compound, space group, case, theory, remark, result
AgAl2, P3m1, -, ML-r²SCAN, -, rms Fermi velocity 10.4 ×10⁵ m/s
TiGaBiS5, No. 11, -, ML-r²SCAN+rVV10, -, universal anisotropy index 2.31
SnGaAsTe, No. 160, -, ML-HSE06, -, estimated least direct gap 0.69 eV
Al4Pt3RhBa2, No. 40, -, ML-r²SCAN, -, reflectance (dip in reflectance) 42.0 %
Ta2VTe6, C2/m, -, ML-r²SCAN+rVV10, -, elastic constant (C66) 18.2 GPa
Ni5SrAs3, No. 63, "neutral arsenic vacancy, As-rich conditions", ML-r²SCAN, -, unrelaxed formation energy 3.22 eV
PdNa2O3, No. 15, -, ML-r²SCAN, -, net magnetic moment 0.000 μB/atom
YSiCo2, No. 123, -, ML-r²SCAN, -, Debye temperature 458 K
CsO2, Immm, -, ML-r²SCAN, -, states at the Fermi level 0.465 per eV per atom
Al2InKTe4, No. 97, -, ML-vdW-DF-cx, -, density 4.81 g/cm³
RhIrSc2Zr2, No. 12, -, ML-r²SCAN, -, daylight through a 10 nm film 25.0 %
Al6Ga2Ni, No. 71, -, ML-r²SCAN, -, interband ε2 (0.5 eV) 36.1
Zr5Ru4Pt, P4/mmm, -, ML-r²SCAN, -, longitudinal sound speed 5.22 km/s
Sr3SiH2, No. 178, -, ML-r²SCAN+rVV10 shifted to the HSE06 gap, -, birefringence at 589 nm 0.47
CaZnCsCl5, No. 15, -, ML-r²SCAN+rVV10, -, volume 29.9 Å³/atom
InTiHf2, No. 225, -, ML-r²SCAN, -, cohesive energy 5.06 eV/atom
ZnAu5Nb, No. 123, -, ML-r²SCAN, -, interband ε2 (2 eV) 17.3
Cu4AuCo3La2, No. 63, -, ML-r²SCAN, -, resistivity times mean free path along worst axis 42.7 ×10⁻¹⁶ Ω m²
"Au(111)/SiGe(110) interface, fit 2", -, -, ML-r²SCAN+rVV10 with HSE06 band edges, this method failed a lab check, hole barrier 0.22 eV
Se4As3S, No. 65, -, ML-r²SCAN, -, plasmonic quality −ε1/ε2 at 633 nm 0.16
SnGaKTe4, No. 139, -, ML-r²SCAN+rVV10 shifted to the HSE06 gap, -, onset of direct absorption at 10 per μm 2.24 eV
Ga3RuCu2, No. 166, -, ML-r²SCAN, -, mean sound speed 2.85 km/s
In3Mo2S7, P-6, -, ML-r²SCAN, -, electron mass (in the ab plane) 1.21 m_e
AlRh6Sc12, No. 147, -, ML-r²SCAN, -, Young's modulus 73 GPa